Rough figures, taken from calculations and perturbed at random.

Approximate HSE06+SOC puts the electron barrier from the first layer into the second for In0.625Ga0.375As0.375P0.625/AlAs0.6875P0.3125 on GaAs(001) at about 0.42 eV.
The approximate HSE06+SOC result for the electron barrier from the first layer into the second of Al0.75Ga0.25As0.8125P0.1875/InGaP (43.75% In), coherently strained to (001)-oriented GaAs is -0.19 eV.
The predicted electron barrier from the first layer into the second for LaGaO3/LaAlO3 on LaAlO3(001) (remark: this method failed a lab check: barrier for electrons), using approximate dielectric-dependent hybrid+SOC, is about -0.03 eV.
What does approximate HSE06+SOC give for the electron barrier from the first layer into the second of HgZnSe (31.25% Hg)/Zn0.75Mg0.25S0.3125Te0.6875, coherently strained to (001)-oriented InP? 0.88 eV.
The electron barrier from the first layer into the second for Hg0.5Zn0.5Se0.5Te0.5/GaSb, coherently strained to (110)-oriented GaSb (remark: this method failed a lab check: barrier for electrons), according to approximate HSE06+SOC, is about 0.6 eV.
Here the electron barrier from the first layer into the second for InP/In0.625Al0.375As0.875P0.125, coherently strained to (001)-oriented InP is given by approximate HSE06+SOC as about 0.0 eV.
The predicted electron barrier from the first layer into the second for MgS0.4375Se0.375Te0.1875/Hg0.3125Zn0.6875S0.5Se0.125Te0.375, coherently strained to (001)-oriented InP, using approximate HSE06+SOC, is -1.22 eV.
The approximate HSE06+SOC result for the electron barrier from the first layer into the second of CdTe/HgCdTe (37.5% Hg), coherently strained to (001)-oriented CdTe is about -0.47 eV.
Question: For In0.25Al0.375Ga0.375As/InP, coherently strained to (001)-oriented InP, what is the electron barrier from the first layer into the second in approximate HSE06+SOC? Answer: -0.06 eV.
